Rough figures, taken from calculations and perturbed at random.

Estimated metastable (0/-1) acceptor level above the valence band for Mg on Al's site next to a vacancy of O in theta-Al2O3 (C2/m) (approximate r2SCAN meta-GGA): 2.5 eV.
The n-type Schottky barrier height for lanthanum monosulfide on top of SiGe (110) (remark: this method failed its lab check), according to approximate r²SCAN with HSE06 band edges, is 1.4 eV.
The approximate r2SCAN meta-GGA prediction for the (-1/-2) double acceptor level above the valence band of the vacancy–oxygen complex (VSi–OC) in 4H-carborundum (P6_3mc, no. 186) is 2.1 eV.
Method: approximate r2SCAN meta-GGA; property: E_b(sol–vac) (attraction positive); structure: Cr migration by the vacancy mechanism in Mo (Im-3m, bcc, on Mo's site, paired with a vacancy of Mo); value: about 0.08 eV.
Note that the approximate r²SCAN+rVV10 interfacial work of separation for the copper disulfide (100)/CaZn2As2 (10-11) interface (remark: this method failed a lab check: work of separation) is 0.0 J m-2.
For Mo0.75W0.25S2 on SnSe2 (remark: this method failed a lab check: barrier for holes), approximate r²SCAN+rVV10 with HSE06 band edges gives the valence band offset E_v(SnSe2) − E_v(Mo0.75W0.25S2) as -0.14 eV.
The valence band offset E_v(BeTe) − E_v(CeO2) that approximate r²SCAN+rVV10 with HSE06 band edges assigns to a beryllium telluride (110)/ceria (110) stack is about 3.47 eV.
